Estimates from a network trained on simulations for known or invented materials:

When Cs3BP2 [C2/c, #15] (at 300 K) is calculated with ML-r2SCAN+rVV10, the isotopically pure lattice thermal conductivity is 0.5 W/(m K).
When Al6WO12 [R-3, #148] (temperature: 300) is calculated with ML-DFT (r2SCAN), the mean lattice thermal conductivity with one isotope of each element at 300 K by the Boltzmann equation in r2SCAN is 10 W/(m K).
We ran ML-DFT (r2SCAN) on erbium phosphate [P2/c, #13] (temperature: 300) and found that its mean lattice thermal conductivity with one isotope of each element at 300 K by the Boltzmann equation in r2SCAN is 6 W/(m K).
When Tb2Pt2O7 [Fd-3m, #227] (temperature: 300) is calculated with ML-DFT (r2SCAN), the mean lattice thermal conductivity with one isotope of each element at 300 K by the Boltzmann equation in r2SCAN is 17 W/(m K).
We ran ML-r2SCAN+rVV10 on bismuth sulfobromide [Pmmn, #59] (at 300 K) and found that its isotopically pure lattice thermal conductivity is 1.9 W/(m K).
When Cd2Si3Te3Se4 [Pm, #6] (temperature: 300) is calculated with ML-r2SCAN+rVV10, the mean lattice thermal conductivity with one isotope of each element at 300 K by the Boltzmann equation in r2SCAN is 1.3 W/(m K).
When NaPb2IO6 [Pa-3, #205] (at 300 K) is calculated with ML-DFT (r2SCAN), the isotopically pure lattice thermal conductivity is 0.9 W/(m K).
We ran ML-r2SCAN+rVV10 on Cu3(SeO3)2 [P-1, #2] (at 300 K) and found that its isotopically pure lattice thermal conductivity is 2.2 W/(m K).
When LiSr3IrO6 [C2/c, #15] is calculated with ML-DFT (r2SCAN), the mean lattice thermal conductivity with one isotope of each element at 300 K by the Boltzmann equation in r2SCAN is 3.0 W/(m K).
When SnTe2WO7 [P-6, #174] (at 300 K) is calculated with ML-DFT (r2SCAN), the isotopically pure lattice thermal conductivity is 1.2 W/(m K).
We ran ML-r2SCAN+rVV10 on K2SnP2 [Ibam, #72] and found that its mean lattice thermal conductivity with one isotope of each element at 300 K by the Boltzmann equation in r2SCAN is 1.4 W/(m K).
We ran ML-DFT (r2SCAN) on NaAgAu2Ti2O6 [C2, #5] (temperature: 300) and found that its mean lattice thermal conductivity with one isotope of each element at 300 K by the Boltzmann equation in r2SCAN is 5 W/(m K).